Neural-network predictions for possibly hypothetical materials (not simulated directly)

V_Sr migration in tetragonal Sc2Sr3O5Se in P4/mmm (ion charge: 2, path: the easiest) was studied in ML-HSE06 on a learned potential's paths, where its migration barrier equals 1.6 eV.
V_Ca migration in tetragonal NiCa2Zn2O2Te2 in I4/mmm (ion charge: 1, path: the easiest) was studied in ML-r2SCAN on a learned potential's paths, where its migration barrier equals 1.6 eV.
Zr migration by the vacancy mechanism in Zr3Ni in Pm-3n (path: the easiest) was studied in ML-r2SCAN on a learned potential's paths, where its migration barrier equals 0.4 eV.
Within ML-r2SCAN on a learned potential's paths, P diffusing interstitially in triclinic CoSbP2O8 in P-1 (ion charge: 3, path: the easiest) is found to have a migration barrier of 1.5 eV.
Vac_Ca migration in orthorhombic V2CaSrO7 in Pnma (ion charge: 2, path: the easiest) was studied in ML-HSE06 on a learned potential's paths, where its migration barrier equals 1.3 eV.
Within ML-r2SCAN on a learned potential's paths, Mn migration by the vacancy mechanism in Mn in P63/mmc (path: the easiest) is found to have a migration barrier of 0.7 eV.
Within ML-r2SCAN+rVV10 on a learned potential's paths, Al diffusing interstitially in hexagonal AlNiGd3S7 in P6_3 (ion charge: 3, path: the easiest) is found to have a migration barrier of 1.0 eV.
V_Pd migration in monoclinic Co2Pd8Sb in C2/m (path: the easiest) was studied in ML-r2SCAN on a learned potential's paths, where its migration barrier equals 0.8 eV.
Within ML-r2SCAN on a learned potential's paths, V_Pr migration in monoclinic Ir2Pr5O12 in C2/m (ion charge: 2, path: the easiest) is found to have a migration barrier of 2.3 eV.
Li migration by the vacancy mechanism in LiInTe2 in I-42d (charge: 1, path: the easiest) was studied in ML-HSE06 on a learned potential's paths, where its migration barrier equals 0.6 eV.
Y diffusing interstitially in zircon-type VYO4 (ion charge: 3, path: the easiest) was studied in ML-HSE06 on a learned potential's paths, where its migration barrier equals 0.8 eV.
Within ML-r2SCAN on a learned potential's paths, La diffusing interstitially in monoclinic AgRhLa2 in P2_1/m (path: the easiest) is found to have a migration barrier of 0.4 eV.
Within ML-HSE06 on a learned potential's paths, Te diffusing interstitially in monoclinic Hf7TeO16 in C2 (ion charge: 2, path: the easiest) is found to have a migration barrier of 1.1 eV.
Sr migration by the interstitial mechanism in Sr5Sn2As6 in Pbam (charge: 2, path: the easiest) was studied in ML-r2SCAN+rVV10 on a learned potential's paths, where its migration barrier equals 0.8 eV.
V_Na migration in monoclinic Hg5NaCl11 in C2/m (ion charge: 1, path: the easiest) was studied in ML-HSE06 on a learned potential's paths, where its migration barrier equals 1.1 eV.
V_Ca migration in monoclinic Ca5BaO6 in C2/m (ion charge: 2, path: the easiest) was studied in ML-r2SCAN on a learned potential's paths, where its migration barrier equals 1.5 eV.